Surrogate-model predictions for real and hypothetical materials (not first-principles results)

compound & space group & functional & magnetisation [T] \\
\hline
Cu1 La2 O6 Sc1 & P2$_{1}$/c, No. 14 & ML-r2SCAN+U & 0.00 \\
Ba3 Eu1 O4 & R$\bar{3}$m, No. 166 & ML-r2SCAN+rVV10 & 0.54 \\